Every entry in this file is a machine-learned estimate of what the listed functional would return, not a calculated or measured result. Some random noise has been added.

For an extra Zn atom between lattice sites at the interface of amorphous TiO2 on Ge(001) (remark: an idealized interface; a learned potential made the glass), the energy of segregation (dopant at the optimal interface site minus dopant in the semiconductor) expected from estimated r2SCAN is -2.7 eV.
Based on estimated r2SCAN, the solute segregation energy (energy with the dopant at its preferred interface site less that with it in the semiconductor) for the Lu (hcp)/SiGe(110) heterointerface hosting B substituting for Si (remark: an idealized interface) is estimated at -1.52 eV.
The defect-pair binding energy that estimated HSE06 assigns to Ni substituting for Zn and Na on the Zn sublattice side by side in zinc-blende ZnSe (remark: all defects neutral) is 2.6 eV.
Our estimated HSE06 estimate of the binding energy (neutral pair relative to its separate neutral parts, positive if bound) for substitutional Co on the Sn site next to one Cr atom in an interstitial position in rutile SnO2 is 4.31 eV.
We consider the Ta interstitial where amorphous Lu0.8Ti0.2O1.6 meets Si(001) (remark: an idealized interface; a learned potential made the glass), for which the estimated r2SCAN interface segregation energy is 0.2 eV.
The pair binding strength (energy by which the neutral pair lies below its separate neutral constituents) for substitutional Zn on the Si site and one S atom in place of a host Si atom on neighbouring sites in silicon, according to estimated HSE06, is about 2.8 eV.
The table lists the estimated HSE06 binding energy of the added interstitial for B at an interstitial site added to the Sb2V complex in germanium (remark: all defects neutral) as 4.3 eV.
When monolayer WSe2 with As on the Se sublattice sitting right next to one Fe atom adsorbed on the sheet (remark: all defects neutral) is treated with estimated HSE06, the pair binding energy is about 1.4 eV.
Note that the estimated HSE06 association energy (energy released on pairing, with all species neutral) for an interstitial B atom with one W atom in place of a host Ge atom as its nearest neighbour in germanium is 2.3 eV.
We report the estimated r2SCAN+rVV10 interfacial work of separation for the Co(0001)-on-SrO-ended SrTiO3(001) (cubic perovskite structure) interface carrying 5.3 atoms/nm² of Al (remark: this method failed a lab check: a work of adhesion's change between two substrates) as 2.0 J/m2.
If you need the separation energy per unit area (after relaxation, impurity kept on the side that minimizes the energy) for a film of Ta(110) on tetragonal zirconia-type ZrO2(001) with 7.7 atoms of H per square nanometre at the interface (remark: not checked against measurements), estimated r2SCAN gives 1.38 J/m2.
What does estimated r2SCAN+rVV10 give for the relaxed work of separation (impurity left on the energetically preferred surface) of a film of Cr(110) on Y2O3(110) (bixbyite structure) with 10.1 atoms of O per square nanometre at the interface (remark: this method failed a lab check: a work of adhesion's change between two substrates)? about 0.8 J/m2.
